Machine-learning estimates for real and hypothetical materials (not simulated directly).

Calculations on AgNdMnWO₆ (P1̄) with ML-HSE (remark: 4f levels left out) yield a predicted bandgap of 2.98 eV.
Calculations on BaCa2O3 (I41/amd) (at 300 K) with ML-r²SCAN yield a lattice thermal conductivity κ_pure of isotopically pure material of 3.7 W m⁻¹ K⁻¹.